Predictions of a model fitted to DFT.

[ML-r2SCAN] SrIr2V2 in I4/mmm (remark: probably metallic, and in good metals electrons carry most of the heat): minimum lattice thermal conductivity = 0.682 W/(m K)
[ML-r2SCAN] BaZrAs2O8 in C2/m, no. 12: minimum lattice thermal conductivity = 0.88 W/(m K)